Machine-learning estimates, not calculations

- β-Si3N4, vacancy of Si next to interstitial Be: surrogate HSE06 binding energy of the complex formed via v_Si(-4) + Be_i(+2) → v_Si–Be_i(-2) 6.64 eV
- α-Al2O3, Li_Al-Mg_Al complex: surrogate HSE06 binding energy (attraction positive) for Li_Al(-1) + Mg_Al(-1) → Li_Al–Mg_Al(-2) -0.13 eV
- wurtzite ZnO, P_O-H_i pair: surrogate HSE06 binding energy for P_O(+3) + H_i(+1) → P_O–H_i(+4) -0.76 eV
- bixbyite Y2O3, complex of Ca on the Y sublattice and a single Co interstitial at nearest-neighbour separation: estimated HSE06 binding energy when E_F lies at the conduction band's bottom -0.11 eV
- beta-Ga2O3 in C2/m, #12, Na interstitial defect neighboring a vanadium interstitial defect: ML-HSE binding energy of the complex (Na_i[+] + vanadium_i[2+] -> (Na_i-vanadium_i)[3+], positive means attraction) -0.58 eV
- monoclinic HfO2, 1NN complex of P on the Hf sublattice with interstitial C: estimated HSE06 pair binding energy for a Fermi level at the host's own trapped hole's level 0.74 eV
- HfZrO4 in Pc, Ag on Zr's site next to a vacancy of Zr, an ordered alloy: ML-estimated HSE06 complex binding energy for total charge -4 0.49 eV
- zinc-blende GaP in F-43m, Fe interstitial beside Li replacing a Ga atom: ML-predicted HSE06 complex binding energy for total charge 0 1.19 eV
- 4H-SiC, Ge on the C sublattice in the first coordination shell of C at an interstitial site: ML-predicted HSE06 Fermi-level-dependent binding energy at mid-gap 0.56 eV
- zinc-blende InP in F-43m, As on In's site next to Si on In's site: ML-estimated HSE06 binding energy (positive if they attract) (As_In(+1) + Si_In(+1) → As_In–Si_In(+2)) -0.18 eV
- silicon, 1NN complex of substitutional Au on the Si site with one Co atom in an interstitial position: ML-predicted HSE06 binding energy (Fermi level at the conduction band's bottom) 1.36 eV
- wurtzite GaN, first-neighbour pair formed by substitutional Ba on the Ga site and Na substituting for Ga: surrogate HSE06 binding energy (positive if they attract) (Ba_Ga(-1) + Na_Ga(-2) → Ba_Ga–Na_Ga(-3)) -0.56 eV
- germanium, extra O atom between lattice sites with Te substituting for Ge as its nearest neighbour: surrogate HSE06 energy lowering upon pairing, Te_Ge(+2) + O_i(0) → Te_Ge–O_i(+2) 0.11 eV
- 2H-WS2 in P63/mmc, nearest-neighbor pair of C replacing a S atom and Be on the W site: ML-HSE06 binding energy, neutral complex from neutral partners 0.98 eV
- α-quartz SiO2 in P3221, single Ag atom replacing Si and F on the O sublattice on neighbouring sites: ML-estimated HSE06 equilibrium binding energy at the conduction band's bottom -0.35 eV
- wurtzite AlN in P63mc, B_Al-O_N pair: ML-predicted HSE06 binding energy (positive if they attract) (B_Al(0) + O_N(+1) → B_Al–O_N(+1)) 0.73 eV
- monoclinic ZrO2 in P21/c, V_O vacancy next to a C_i interstitial: surrogate HSE06 pair binding energy (v_O(+2) + C_i(-2) → v_O–C_i(0)) 3.17 eV
- h-BN in P63/mmc, La on B's site next to a vacancy of N: ML-HSE06 binding energy in the neutral charge state 4.32 eV
- rock-salt MgO, substitutional Y on the Mg sublattice paired with an extra, interstitial Co atom: ML-predicted HSE06 neutral binding energy 1.32 eV
- 2H-MoS2 in P63/mmc, Ga on Mo's site next to Li on Mo's site: ML-HSE06 binding energy with the Fermi level at the valence band's top 1.12 eV
- anatase TiO2 in I41/amd, substitutional Ca on the Ti site adjacent to the Cu interstitial: surrogate HSE06 binding energy (positive if they attract) (Fermi level at the conduction band's bottom) 0.32 eV
- hafnon, HfSiO4, interstitial H beside substitutional Ga on the Si sublattice: ML-HSE06 binding energy in the neutral charge state 6.18 eV
- 2H-WSe2, C_W-Cl_Se pair: ML-estimated HSE06 fixed-charge binding energy (q = 0) 0.95 eV
- bixbyite In2O3 in Ia-3, nearest-neighbor pair of a Cl atom at an interstitial site and As in place of one O atom: ML-predicted HSE06 neutral binding energy 1.43 eV
- cassiterite (SnO2), nearest-neighbour pair of an extra H atom between lattice sites and substitutional La on the Sn site: surrogate HSE06 fixed-charge binding energy for La_Sn(+1) + H_i(+1) → La_Sn–H_i(+2) 0.28 eV
- rutile GeO2, Ga on the Ge site next to O on the Ge site: surrogate HSE06 fixed-charge binding energy (q = 0) 0.72 eV
- zinc-blende GaSb in F-43m, S on Sb's site next to interstitial H: surrogate HSE06 binding energy (positive if they attract) (Fermi level at mid-gap) 0.94 eV
- Si2N2O in Cmc21, Sr_Si substitutional defect immediately neighbouring a single Mg atom replacing Si: ML-estimated HSE06 neutral binding energy 2.33 eV
- CuAu-I ordered InGaAs2 in P-4m2, lanthanum in place of one indium atom next to a V_Ga vacancy, an ordered alloy: ML-estimated HSE06 binding energy of the neutral pair 0.37 eV